However they are worded, all statements below give machine-learned estimates of the named method's results, not calculations or measurements. Some random noise has been added.

The ML-predicted r2SCAN+rVV10 number for the relaxed adhesion energy (work per area to split the interface, minimized over which surface keeps the impurity) of W(110) bonded to B-terminated W₂B(001) (CuAl2 type) with O impurities at 3.2e14 cm⁻² in between (remark: this method has passed no lab check, and failed one on pairs that react) is about 3.49 J/m2.
The ML-predicted r2SCAN+rVV10 functional places the film-substrate work of separation (including relaxation, with the impurity remaining on the surface where it is more stable) for the Pd(111)/In₂O₃(11-20) (corundum structure) interface with Mg at an areal density of 5.4 nm^-2 (remark: this method failed a lab check: a work of adhesion's change between two substrates) at 2.05 J/m2.
For the relaxed work of separation (cost per unit area of detaching the film, with the impurity on the more favourable face) of the Al₃Sc(111)/TiSi₂(111) (C54 structure) junction incorporating an amount of Cl equivalent to 1/4 ML (remark: this method has passed no lab check, and failed one on pairs that react), ML-predicted r2SCAN+rVV10 yields 0.66 J/m2.
With exchange and correlation described by ML-predicted r²SCAN, the film-substrate work of separation (including relaxation, with the impurity remaining on the surface where it is more stable) for LiGaO₂(010) (β-NaFeO2 type) covered first with H impurities at 1.1e15 cm⁻² and then with Ni(001) (remark: not checked against measurements) is about 1.1 J/m2.
ML-predicted r2SCAN+rVV10 relaxed separation work (lower of the values for leaving the impurity on the film or on the substrate) for an overlayer of Au(111) on Re-terminated ReB₂(0001) (rhenium diboride type) with S at 5.9 atoms per nm² at the buried interface (remark: this method has passed no lab check, and failed one on pairs that react): 0.76 J/m2.
The table lists the ML-predicted r2SCAN+rVV10 relaxed work of separation (cost per unit area of detaching the film, with the impurity on the more favourable face) for an interface holding an amount of C equivalent to 0.18 ML between Ag(001) and Mo₂C(111) (ζ-Fe2N type) (remark: this method has passed no lab check, and failed one on pairs that react) as 2.2 J/m2.
Entry for the K(110)/B-terminated Ta₂B(001) (CuAl2 type) interface after the addition of 4.5 atoms/nm² of S (remark: not checked against measurements): ML-predicted r²SCAN separation energy per unit area (after relaxation, impurity kept on the side that minimizes the energy) = 0.8 J/m2.
Checked the ML-predicted r²SCAN relaxed work of adhesion for TiAl(101) bonded to CaF₂(111) (fluorite type) with 8.9e14 N atoms per square centimetre in between (remark: not checked against measurements) and got 0.43 J/m2.
Going by ML-predicted r2SCAN+rVV10, the relaxed film-substrate work of separation for Ru(0001) in contact with B-terminated HfB₂(0001) (aluminium diboride type) across an interface containing O at 11.8 atoms per nm² (remark: this method has passed no lab check, and failed one on pairs that react) should be 1.67 J/m2.
Turning to Rh(001) on CaF₂(111) (fluorite type) with 4.9 atoms of O per square nanometre trapped beneath the film (remark: not checked against measurements), the ML-predicted r²SCAN work of adhesion (energy per area to part the interface into relaxed surfaces, leaving the impurity where the energy is lower) amounts to 0.3 J/m2.
Using ML-predicted r²SCAN, we find that the relaxed separation work (lower of the values for leaving the impurity on the film or on the substrate) for the Pd(111)/TiO₂(101) (rutile structure) boundary decorated with 6.0e14 S atoms per square centimetre (remark: not checked against measurements) is 0.0 J/m2.
Our ML-predicted r2SCAN+rVV10 estimate of the interfacial work of separation for an overlayer of W(110) on V₂C(111) (ζ-Fe2N type) with B at a coverage of 0.62 ML at the buried interface (remark: this method has passed no lab check, and failed one on pairs that react) is 5.40 J/m2.
At the ML-predicted r2SCAN+rVV10 level, the relaxed work of separation (impurity left on the energetically preferred surface) for Pt(111) deposited over Cr at an areal density of 10.8 nm^-2 on WO₃(010) (monoclinic tungsten trioxide type) (remark: this method failed a lab check: a work of adhesion's change between two substrates) is 1.8 J/m2.
Q: What is the ML-predicted r²SCAN relaxed work of separation (impurity left on the energetically preferred surface) for the Ni(001)-on-SiC(110) (zinc blende structure) interface carrying 12.1 atoms/nm² of O (remark: not checked against measurements)? A: 2.3 J/m2.
